Read every value below as a machine-learned estimate of what the stated method would give, not as a calculation or measurement. Some random noise has been added.

According to surrogate r2SCAN+rVV10, the relaxed separation energy per unit area for a film of Mo(110) on TiO2-ended cubic perovskite-type SrTiO3(001) with 0.56 ML of Cl at the interface (remark: this method failed a lab check: a work of adhesion's change between two substrates) equals 0.64 J/m².
For the relaxed separation energy per unit area of the interface between Sn(100) and Ni2Si(210) (Co2Si structure) containing 8.9 atoms of B per square nanometre (remark: not checked against measurements), surrogate r2SCAN yields 0.94 J/m2.
As for Au(111) on O-ended delafossite-type PtCoO2(0001) with B at 0.86 monolayer coverage trapped beneath the film (remark: not checked against measurements), the relaxed work of separation (impurity left on the energetically preferred surface) with surrogate r2SCAN comes out at 1.3 J/m2.
The relaxed separation work (lower of the values for leaving the impurity on the film or on the substrate) for the Au(001)/HfO2(-111) (baddeleyite structure) interface after the addition of 3.4 C atoms per square nanometre (remark: not checked against measurements), according to surrogate r2SCAN, is about 0.27 J/m2.
Estimated relaxed adhesion energy (work per area to split the interface, minimized over which surface keeps the impurity) for a layer of Pt(111) on a substrate of corundum-type In2O3(11-20) with an amount of Ti equivalent to 3/4 ML sandwiched between them (remark: this method failed a lab check: a work of adhesion's change between two substrates) (surrogate r2SCAN+rVV10): 4.5 J/m².
When the Pt(001)/lithium niobate-type LiNbO3(11-20) stack with C at 0.27 monolayer coverage between the layers (remark: not checked against measurements) is treated with surrogate r2SCAN, the work of separation (relaxed separated slabs minus the joined interface, per unit area, with the impurity on its preferred side) is 0.4 J/m2.
With surrogate r2SCAN, the relaxed interfacial work of separation for a film of Sr(001) on rock salt-type ZrC(001) with Cl at 12.5 atoms per nm² at the interface (remark: not checked against measurements) is 0.4 J/m2.
Property: relaxed separation work; system: the Pt(111)/Ta3N5(110) (pseudobrookite structure) stack with F at 8.0 atoms per nm² between the layers (remark: this method failed its lab check); surrogate r2SCAN+rVV10 value: 0.91 J/m².
Result for the interface between La(111) and B-ended CuAl2-type Ta2B(001) containing Cl at a coverage of 1.75 ML (remark: not checked against measurements), surrogate r2SCAN level, interfacial work of separation: about 1.70 J/m².
The surrogate r2SCAN+rVV10 result for the relaxed interfacial work of separation of TiN(001) in contact with rhenium diboride-type ReB2(11-20) across an interface containing 9.8 Mg atoms per square nanometre (remark: this method has passed no lab check, and failed one on pairs that react) is 1.89 J/m².
Our surrogate r2SCAN+rVV10 estimate of the interfacial work of separation (both surfaces relaxed, impurity retained by the one that binds it more strongly) for Co(0001)/TiN(110) (rock salt structure) with N at 4.8 atoms per nm² between film and substrate (remark: this method has passed no lab check, and failed one on pairs that react) is 2.72 J/m2.
When TiN(001) in contact with NiGe(210) (MnP structure) across an interface containing 1.2e15 atoms/cm² of Ti (remark: not checked against measurements) is treated with surrogate r2SCAN, the work of adhesion (energy per area to part the interface into relaxed surfaces, leaving the impurity where the energy is lower) is 2.3 J/m².
System: molybdenum disilicide-type WSi2(001) coated with Al3Sc(111), with 3.6e14 atoms/cm² of Cr at the boundary (remark: this method has passed no lab check, and failed one on pairs that react); functional: surrogate r2SCAN+rVV10; relaxed separation energy per unit area: 3.1 J/m².
Here the relaxed work of separation for a film of Cu(111) on YB6(111) (calcium hexaboride structure) with 6.9 O atoms per square nanometre at the interface (remark: this method has passed no lab check, and failed one on pairs that react) is given by surrogate r2SCAN+rVV10 as 0.6 J/m².
The surrogate r2SCAN prediction for the impurity-modified work of separation of the Pt(001)/RuO2(110) (rutile structure) interface with F impurities at 2.0e14 cm⁻² (remark: not checked against measurements) is 1.01 J/m2.
Our surrogate r2SCAN+rVV10 estimate of the work of separation after relaxation for Pb(001)/Si-ended Mo3Si(110) (A15 structure) with an amount of Cl equivalent to 0.38 ML between film and substrate (remark: this method has passed no lab check, and failed one on pairs that react) is 0.79 J/m2.
Turning to an overlayer of Pb(001) on Ti-ended Ti2AlC(0001) (211 MAX structure) with C at 1.38 monolayer coverage at the buried interface (remark: not checked against measurements), the surrogate r2SCAN relaxed adhesion energy (work per area to split the interface, minimized over which surface keeps the impurity) amounts to 1.1 J/m2.
